Formula & Symmetry & Theory & Surface energy per unit area [J/m²] \\
\hline
(001) tetragonal Sc₂GeSe surface & I4₁/amd, #141 & ML-r2SCAN+rVV10 & 0.90 \\
(011) orthorhombic Sn₆Mn₂Na surface & Immm, #71 & ML-r2SCAN & 0.51 \\